# A fitted model's guesses (not first-principles results)

HfTa2O7 [Ima2] by ML-r2SCAN+rVV10 shifted to the HSE06 gap => predicted energy difference ΔE (absorption onset minus band gap) 0.446 eV
YGaSbRuF8 [No. 70] by ML-r2SCAN+rVV10 shifted to the HSE06 gap => predicted energy difference ΔE (absorption onset minus band gap) 0.156 eV
Si6AgRu4O22 [No. 21] by ML-r2SCAN shifted to the HSE06 gap => predicted energy difference ΔE (absorption onset minus band gap) 0.081 eV
KGaSb2 [P42/mnm] by ML-r2SCAN+rVV10 shifted to the HSE06 gap => predicted energy difference ΔE (absorption onset minus band gap) 0.403 eV